Ca1 Ge1 Mg1 in No. 62, V_{Ca}^{0}, Ca-rich by ML-DFT-r2SCAN => formation enthalpy 2.3 eV
F4 In1 V1 in No. 15 by ML-DFT-HSE06 => predicted band gap Eg 2.2 eV
Cl1 F2 Na1 Sn1 in No. 11 by ML-r2SCAN+rVV10 => mh 1.8 m0
MnMg2GeO6 in R3 by ML-r2SCAN+U => E_f -2.4 eV per atom
WGe2/Si (001) metal-semiconductor junction, with interfacial Ag by ML-r2SCAN with HSE06 band edges (remark: this method failed a lab check) => n-SBH 0.5 eV
Ge3 In1 O13 Sr1 Y3 in No. 173, (10-12) face by ML-DFT-r2SCAN => γ_surf 1.3 J m⁻²
Cl1 Cs5 F4 in No. 12 by ML-r2SCAN+rVV10 => E_f -2.8 eV per atom
Ga3Hf–amorphous Al2O3 interface by ML-DFT-r2SCAN (remark: a learned potential made the glass; this method failed a lab check) => Φm,eff 4.0 eV
ScPd3/Si (001) metal-semiconductor junction, with interfacial W by ML-DFT-r2SCAN => interfacial energy γ 0.4 J m⁻²
a-As16Sb5S58Se21 by an ML model of a learned potential => mass density ρm 3.1 g/cc
Pt7Cu/CdSe (0001) metal-semiconductor junction by ML-r2SCAN with HSE06 band edges (remark: this method failed a lab check) => n-SBH 0.0 eV
N2 Nb1 O1 Y1 in No. 26 by ML-r2SCAN+U => CBM effective mass 1.0 m0
CaMnCoAs2 in Pma2, (011) surface by ML-RPBE => DFT-RPBE adsorption energy E_ads of H -0.1 eV
Al2 Ba1 Cu3 in No. 12 by ML-r2SCAN+rVV10 => bulk modulus K 60 GPa
GaN/amorphous Nd0.8Ti0.2O1.6 interface by ML-r2SCAN with hybrid band edges (remark: a learned potential made the glass; this method failed a lab check; 4f levels left out) => CBO (insulator minus the semiconductor) 1.6 eV
ZrInAgBi3Te3 in P3 by ML-r2SCAN+rVV10 => bulk modulus K 36 GPa